Estimates from a network trained on simulations for materials that may not exist (not calculations):

Within ML-r²SCAN, Pb2ScTaO6 (lead scandium tantalum oxide) (space group #225) is found to have a hole mass of 0.85 m₀. Within ML-HSE06 with spin-orbit coupling where it matters, averaged at 300 K, over all directions, Ag7AsSe2S4 (space group P213) is found to have an avg. mh* at the HSE06 level of 2.76 m₀. A (0001)-oriented surface of Cu11S9 (copper sulfide) (space group #160) was studied in an ML model of the study of adsorption in HSE06 (starting from r²SCAN's structures), where its H adsorption energy (HSE06) equals -0.09 eV. Within an ML model of a learned potential, non-crystalline silicon magnesium oxide (Si0.73Mg0.27O1.73) is found to have a mass per unit volume of 2.36 g cm⁻³. Fe and Sr on each other's sites in Sr2FeO3Cl (space group P4/nmm) (charge: 0) was studied in ML-r²SCAN+U, where its defect formation energy E_form of a closely spaced antisite pair equals 4.33 eV. Within ML-HSE, a (010)-oriented surface of Sr2SnS4 (strontium tin sulfide) (space group #40) (from the bulk band edges) is found to have an ionisation energy of 5.36 eV. Within ML-r²SCAN with hybrid band edges, amorphous Tb2O3 on InGaAs2 (remark: a learned potential made the glass; this method failed a lab check; 4f levels left out) is found to have a CBO (insulator relative to the semiconductor) of 2.39 eV. single-layer WS2 in contact with Zr(10-10) was studied in ML-r²SCAN+rVV10, where its energy per unit area to separate the interface into unrelaxed slabs equals 2.11 J/m2. Within ML-r²SCAN+rVV10, amorphous Ga49Hf38Co13 oxynitride with 50% N (remark: a learned potential made the glass) is found to have a density (d) of 7.46 g cm⁻³. DyCrSe3 (dysprosium chromium selenide) (space group #62) was studied in ML-r²SCAN, where its electron effective mass m* equals 0.65 m₀. Within ML-r²SCAN+rVV10, CuSe2(010) on SrN2O6(100) (remark: this method failed a lab check) is found to have an ideal work of separation (W_sep) of 0.20 J/m2. A Li-on-Mg substitution (Li_Mg) in B2 Mg1 O6 Sr2 (space group #166) (in the growth that favours it most) was studied in ML-r²SCAN with HSE06 band edges (remark: further charges may be stable), where its formation energy (EF = Eg/2) equals -0.79 eV.